Values estimated by a neural network for possibly hypothetical materials

We ran ML-r²SCAN on BGa2O12P3 in P6_3/m and found that its hole effective mass in the ab plane is 16.4 m₀.
We ran ML-r2SCAN+rVV10 on Cl2PoSr2 in P-3m1 and found that its hole effective mass in the ab plane is 0.74 m₀.
When ClH3Sr2 in P-3m1 is calculated with ML-r²SCAN, the hole effective mass in the ab plane is 0.234 m₀.
When CaCdO2 in P-4m2 is calculated with ML-r²SCAN, the hole effective mass in the ab plane is 3.10 m₀.
When AgCuB2S4 in I-4 is calculated with ML-r²SCAN, the hole effective mass in the ab plane is 1.22 m₀.
When Hg3O6Te in P3_121 is calculated with ML-r2SCAN+rVV10, the hole effective mass in the ab plane is 3.4 m₀.
We ran ML-r²SCAN on GeIMg2O6 in R3 and found that its hole effective mass in the ab plane is 6.6 m₀.
We ran ML-r2SCAN+rVV10 on Cd2Cl7FrRb2 in I4/mmm and found that its hole effective mass in the ab plane is 1.27 m₀.
We ran ML-r2SCAN+rVV10 on Ag2AsCl6Li in R3 and found that its hole effective mass in the ab plane is 4.0 m₀.
We ran ML-r2SCAN+rVV10 on Cs4OS in P4/mmm and found that its hole effective mass in the ab plane is 2.64 m₀.
We ran ML-r²SCAN on CdMnS2 in R-3m and found that its hole effective mass in the ab plane is 0.95 m₀.
When F2MgO6Se2 in P-3 is calculated with ML-r2SCAN+rVV10, the hole effective mass in the ab plane is 7.6 m₀.
When Na4Se4Sn in P-42_1c is calculated with ML-r2SCAN+rVV10, the hole effective mass in the ab plane is 1.49 m₀.
When Fr2Cs5O2Br3 in I4/mmm is calculated with ML-r2SCAN+rVV10, the hole effective mass in the ab plane is 1.14 m₀.
We ran ML-r2SCAN+rVV10 on K2MgSiS4 in I4/mmm and found that its hole effective mass in the ab plane is 1.33 m₀.
We ran ML-r2SCAN+rVV10 on ordered SrSe0.5Te0.5 in R-3m and found that its hole effective mass in the ab plane is 0.60 m₀.
We ran ML-r²SCAN on LiO8Se2Tl3 in P4_122 and found that its hole effective mass in the ab plane is 3.4 m₀.
When ClErHI in R3m is calculated with ML-r2SCAN+rVV10, the hole effective mass in the ab plane is 0.80 m₀.
When C9H16O in P31 is calculated with ML-r2SCAN+rVV10, the hole effective mass in the ab plane is 17.6 m₀.
When NaSr2Ga2F11 in I4/mmm is calculated with ML-r2SCAN+U, the hole effective mass in the ab plane is 6.6 m₀.
When CaF6Ge in P312 is calculated with ML-r²SCAN, the hole effective mass in the ab plane is 24.6 m₀.
We ran ML-r2SCAN+U on Bi2MgMnS6 in R3 and found that its hole effective mass in the ab plane is 1.37 m₀.
We ran ML-r2SCAN+rVV10 on CsI11Np6 in P6_322 and found that its hole effective mass in the ab plane is 13.3 m₀.
We ran ML-r²SCAN on Ba2O7Rb2Ti2 in P-3m1 and found that its hole effective mass in the ab plane is 3.3 m₀.
When Br6KNaSn2 in R3 is calculated with ML-r2SCAN+rVV10, the hole effective mass in the ab plane is 0.58 m₀.
We ran ML-r²SCAN on O4PSm in I4_1/amd and found that its hole effective mass in the ab plane is 2.29 m₀.
We ran ML-r2SCAN+U on Al2CoO6Ti in R3 and found that its hole effective mass in the ab plane is 10.3 m₀.
We ran ML-r2SCAN+U on Al2MgO6Ti in R3 and found that its hole effective mass in the ab plane is 3.7 m₀.
We ran ML-r²SCAN on As4Co4Hf3 in I-42m and found that its hole effective mass in the ab plane is 2.14 m₀.
When AgBiBr6Li2 in R-3 is calculated with ML-r2SCAN+rVV10, the hole effective mass in the ab plane is 1.38 m₀.
We ran ML-r²SCAN on K6MgO4 in P6_3mc and found that its hole effective mass in the ab plane is 10.7 m₀.
We ran ML-r2SCAN+rVV10 on Cs4Sr3CaSb4 in P4/nmm and found that its hole effective mass in the ab plane is 2.26 m₀.